Surrogate-model predictions

- cubic Ar(100)/InSe(0001) [P6_3/mmc] interface: ML-r2SCAN+rVV10 work per unit area to separate the interface into two free surfaces 0.12 J/m2